Estimates for ideal, clean interfaces

Calculations on hexagonal Zr5Si3(10-10) deposited on face-centered cubic aluminum(110) with surrogate r2SCAN+rVV10 yield a work of separation of 3.3 J/m².

With surrogate r2SCAN+rVV10, we obtain for rhombohedral trinickel diselenide (10-11) deposited on tetragonal Ti5Se4(110) a work of separation of 0.95 J/m².